Estimates, from a fitted model

# ML-estimated band gap [electron-volts]; ML-estimated volume per atom [Å³]; ML-estimated Debye temperature θ_D [kelvin]; ML-estimated shear modulus [GPa]
ordered Zn0.5Cd0.5O2C2N2: 4.8, 13.62, 284, 15
barium niobium aluminum oxide Ba2NbAlO6: 3.8, 12.74, 518, 100
Cs3Bi0.12Sb1.88Cl9: 2.9, 33.2, 150, 7.4
orthorhombic indium rhenium bromide InReBr4 (space group No. 61): 2.3, 31.5, 121, 7.8
tin zirconium lithium sulfide Sn0.1Zr1.76LiS4: 1.8, 21.1, 314, 27
MgHgSi2As3.75Sb0.25: 1.4, 23.6, 276, 31
Cr2Cu2SnH2O8: 2.0, 9.78, 502, 66
LiHg0.7Zn0.3As: 0.34, 19.26, 245, 31
Co1.9Ni0.1SbVO6: 2.0, 11.47, 459, 58
Li5Ti6AlO16: 3.7, 10.15, 667, 73
Na2Sn2I3O6F3: 2.9, 18.49, 221, 17
barium dysprosium selenide BaDy2Se4: 2.2, 28.4, 222, 28
YCu2H14Ru4Fe5: 1.5, 8.11, 450, 61
K2ZnTe1.9Se0.1: 2.8, 35.4, 163, 9
Cs2SnI0.34Cl5.66: 3.8, 31.8, 130, 5.6
Bi2AuS4Cl: 1.2, 23.7, 171, 18
Cs4CuIn2Cl11.85Br0.15: 2.4, 30.0, 153, 7.8
Y2Te3: 1.1, 33.5, 207, 22
Cu12Tl3AsS16: 1.1, 19.46, 265, 24
LaCS2Cl: 3.6, 22.5, 240, 17
calcium magnesium selenide Ca0.96Mg0.04Se: 4.1, 25.8, 322, 35
Bi0.8Sb1.2YO4Cl: 2.2, 16.18, 319, 39
Pd0.6Ni0.4S: 0.33, 15.82, 302, 37
Na7Au5Se6: 1.8, 23.7, 161, 11